Rough figures, taken from calculations and perturbed at random.

Approximate PBE0 | Y on Hf's site next to a vacancy of O in monoclinic HfO2 (P21/c) | transition level above valence band (0/-1) | about 5.02 eV
The short answer is that the approximate DFT-HSE06 transition level above valence band (+1/0) for As on Si's site next to interstitial C in 4H-SiC (P63mc) is about 1.71 eV.
Result for the (B(Mg)–Hᵢ) defect complex in MgO (magnesia), approximate PBE0 level, transition level above valence band (+2/0): 3.2 eV.
With the approximate PBE0 functional, the transition level above valence band (0/-1) for the (Hf(Al)–Si(Al)) defect complex in theta-aluminium oxide works out to about 6.42 eV.
Approximate DFT-HSE06 puts the transition level above valence band (+1/0) for the (C(Ga)–C(N)) defect complex in GaN (gallium(III) nitride) at 0.92 eV.
The transition level above valence band (+1/-1) obtained with approximate PBE0 for Si on La's site next to Y on La's site in hexagonal La2O3 (P-3m1) (remark: Si_La–Y_La(-1) has rearranged away from the named sites; the host may rearrange around Si_La–Y_La(-1)) is about 5.1 eV.
Estimated transition level above valence band (-1/-2) for the (C(Si)–Ge(Si)) defect complex in beta-trisilicon tetranitride (approximate PBE0): 4.94 eV.
The table lists the approximate DFT-HSE06 transition level above valence band (-4/-5) for the (C(Al)–Y(Al)) defect complex in α-aluminium oxide (R3̄c) (remark: C_Al–Y_Al(-4) has rearranged away from the named sites; the host may rearrange around C_Al–Y_Al(-4); C_Al–Y_Al(-5) can rearrange into a lower defect; C_Al–Y_Al(-5) has rearranged away from the named sites; the host may rearrange around C_Al–Y_Al(-5); C_Al–Y_Al(-5) may not be converged) as about 6.98 eV.
Property: transition level above valence band (+3/+1); system: the (Ge(Si)–S(O)) defect complex in quartz (silicon dioxide) (P3₂21) (remark: Ge_Si–S_O(+3) may not be converged; the host may rearrange around Ge_Si–S_O(+3)); approximate DFT-r2SCAN value: about -1.1 eV.
Q: What is the approximate DFT-r2SCAN transition level above valence band (-1/-2) for the (La(Zr)–N(O)) defect complex in zircon (ZrSiO₄)? A: 1.5 eV.
Question: For the (La(Zr)–Hᵢ) defect complex in monoclinic zirconium oxide (P2₁/c), what is the transition level above valence band (0/-2) in approximate PBE0? Answer: about 4.4 eV.
Note that the approximate DFT-HSE06 transition level above valence band (+2/+1) for the (Zr(Y)–V(Y)) defect complex in cubic yttrium(III) oxide (remark: the host may rearrange around Zr_Y–v_Y(+2); the host may rearrange around Zr_Y–v_Y(+1)) is about 0.40 eV.
The approximate DFT-r2SCAN transition level above valence band (+2/0) for the (Mg(Zn)–V(O)) defect complex in InGaZnO₄ (indium gallium zinc oxide) (P2/m, an ordered alloy) is about 1.7 eV.
Next is the (Ca(La)–V(La)) defect complex in rhombohedral perovskite lanthanum aluminum oxide (remark: the host may rearrange around Ca_La–v_La(0); Ca_La–v_La(-4) may not be converged), where approximate PBE0 puts the transition level above valence band (0/-4) at about 0.95 eV.
The short answer is that the approximate DFT-HSE06 transition level above valence band (0/-1) for P on C's site next to Ti on Si's site in 4H-SiC (P63mc) (remark: at or just beyond a band edge in HSE06) is about 3.03 eV.
Approximate DFT-r2SCAN puts the transition level above valence band (-1/-3) for the (Si(Y)–Oᵢ) defect complex in bixbyite yttrium(III) oxide at about 4.67 eV.
System: Mg on Sc's site next to interstitial H in cubic Sc2O3 (Ia-3); functional: approximate DFT-r2SCAN; transition level above valence band (0/-2): 3.15 eV.
